Estimates, from a fitted model

Columns: ML-estimated photoemission threshold [electron-volts]; ML-estimated Young modulus [gigapascals]; ML-estimated Debye temperature θ_D [kelvin]
strontium selenogallate is 6.6, 52, 223
Sc1.8In0.2O3 is 6.9, 218, 637
Sn₂Ag₂Ba₃Se₈ is 5.5, 48.1, 188
CaH₅N₂SnBr₃ is 6.1, 23.4, 191
Be₂SrP₂ is 4.2, 129, 501
zirconium nitride fluoride is 6.3, 218, 513
Zn0.6Sn1.4N2 is 5.5, 196, 443
sulfur tetrachloride is 7.6, 10.9, 151
Ce₃Ge₃N₇ is 4.4, 207, 456
SbBClF₃ is 7.9, 17.0, 176
BaAgSeF is 4.8, 66, 229
Cs₂AgBiBr₅.₂I₀.₈ is 6.3, 22.7, 133
CoZrS₃ is 6.2, 82, 313
In₀.₂₂Ga₀.₇₈N is 6.2, 237, 552
Ge₂Se₃ is 5.7, 30.8, 171
Bi₅Tl₆TeI₁₉ is 6.1, 19.9, 105
K₂CsAs [No. 225] is 1.9, 19.3, 159
ZnH₅SI₃N₂ is 6.0, 15.9, 158
potassium tribromide is 7.1, 12.2, 124
Ba₀.₉₂La₀.₀₈SnO₃ is 6.6, 226, 500
Zn₀.₈₉Sn₁.₁₁N₂ is 5.9, 179, 440
cobaltic oxide is 6.0, 295, 619
rubidium hexachlorotechnetate(IV) is 6.7, 20.6, 168
Sr₂MgP₂ is 3.8, 73, 324
Hf₂KCsF₁₁ is 9.6, 34.6, 214